Formula & Space group & Case & Method & Specific surface energy [J/m²] \\
\hline
Ti₂Mg₂N & P-3m1, no. 164 & (01-13) surface & ML-r²SCAN & 1.33 \\